Surrogate-model predictions

{"formula": "hexagonal La2O3", "case": "Ge on the La sublattice paired with Mg substituting for La at nearest-neighbour distance", "xc": "ML-HSE06", "remark": "shallow levels aren't counted", "energy of the 0/-2 transition above the valence band top [eV]": 3.52}
{"formula": "zinc-blende AlAs", "case": "nearest-neighbor pair of interstitial Mn and interstitial Li", "xc": "ML-estimated HSE06", "stabilization energy of the pair in Li_i(+1) + Mn_i(0) → Li_i–Mn_i(+1) [eV]": 0.2}
{"formula": "ZrO2", "sg": "P21/c", "case": "I migration by the interstitial mechanism, monoclinic, charge -1", "xc": "ML-predicted HSE06", "kinetic barrier to long-range diffusion [eV]": 1.7}
{"formula": "β-SiC", "case": "germanium substituting for carbon next to a lutetium atom occupying a carbon site", "xc": "estimated HSE06", "remark": "shallow levels aren't counted", "ε(0/-1) referenced to the valence band edge [eV]": 2.05}
{"formula": "alpha-quartz SiO2", "case": "Y-on-Si substitution immediately neighbouring the V_Si defect", "xc": "estimated HSE06", "remark": "shallow levels aren't counted", "ε(-1/-2) referenced to the valence band edge [eV]": 4.47}
{"formula": "θ-Al2O3", "case": "+2 state of Nb_i", "xc": "ML-predicted r2SCAN", "migration enthalpy [eV]": 1.41}
{"formula": "polar orthorhombic HfO2", "case": "Cd_Hf-P_O complex", "xc": "ML-predicted HSE06", "binding energy (positive if they attract) (Cd_Hf(-2) + P_O(+5) → Cd_Hf–P_O(+3)) [eV]": 3.51}
{"formula": "bulk 2H-WS2", "case": "Te on interstitial sites with charge +1", "xc": "estimated r2SCAN", "migration energy [eV]": 0.94}
{"formula": "cuprite Cu2O", "case": "Si on the Cu sublattice in the first coordination shell of Cd at a site normally held by Cu", "xc": "ML-HSE06", "fixed-charge binding energy (q = +2) [eV]": -0.19}
{"formula": "zinc-blende ZnS", "case": "complex of the Zr_Zn substitutional defect and Sb substituting for Zn at nearest-neighbour separation", "xc": "surrogate HSE06", "remark": "shallow levels aren't counted", "thermodynamic charge transition level (+2/+1) from the valence band [eV]": 1.63}
{"formula": "beta-Ga2O3", "sg": "C2/m", "case": "Ti at a site normally held by Ga adjacent to Ba occupying one Ga site", "xc": "ML-HSE06", "binding energy associated with Ba_Ga(+1) + Ti_Ga(+1) → Ba_Ga–Ti_Ga(+2) [eV]": 0.12}
{"formula": "cubic diamond (C)", "case": "pair made of a substitutional S dopant and vanadium at an interstitial site", "xc": "estimated HSE06", "E_bind for S_C^2+ + vanadium_i^2+ ⇌ (S_C-vanadium_i)^4+ (positive = bound) [eV]": -3.09}
{"formula": "2H-MoS2", "case": "complex of the P_S substitutional defect and Ni occupying one Mo site at nearest-neighbour separation", "xc": "surrogate HSE06", "binding energy of the -1 complex [eV]": 0.57}
{"formula": "rutile GeO2", "case": "W_int(+2)", "xc": "ML-r2SCAN", "migration enthalpy [eV]": 1.99}
{"formula": "zinc-blende GaAs", "case": "Hf_Ga-Lu_Ga pair", "xc": "ML-predicted HSE06", "binding energy, neutral complex from neutral partners [eV]": 0.03}
{"formula": "silicon", "case": "single Cl interstitial paired with a single Pd atom replacing Si at nearest-neighbour distance", "xc": "ML-estimated HSE06", "pair binding energy (Pd_Si(0) + Cl_i(+1) → Pd_Si–Cl_i(+1)) [eV]": 0.98}